Calculated results with some random noise added

| Crystal | Space group | Case | Functional | Remark | Result |
|---|---|---|---|---|---|
| monoclinic HfO2 | P21/c | first-neighbour pair formed by S at a site normally held by O and Sn on the Hf sublattice | approximate HSE06 | the host may rearrange around S_O–Sn_Hf(+6); S_O–Sn_Hf(+6) may not be converged; the host may rearrange around S_O(+6); S_O(+6) may not be converged; a level of S_O–Sn_Hf may be missing | binding energy for S_O(+6) + Sn_Hf(0) → S_O–Sn_Hf(+6) -0.17 eV |
| 4H-SiC | - | nearest-neighbor pair of a missing C atom and P replacing a Si atom | approximate HSE06 | - | binding energy, neutral complex from neutral partners 2.1 eV |
| diamond | - | S at a site normally held by C paired with substitutional Sn on the C site at nearest-neighbour distance | approximate HSE06 | - | binding energy evaluated at the valence band's top -1.17 eV |
| Hf0.5Zr0.5O2 in hafnia's polar orthorhombic form, with Hf and Zr in alternate (001) planes | - | La on the Hf site next to Mg at a Hf site | approximate HSE06 | - | binding energy when E_F lies at mid-gap -0.02 eV |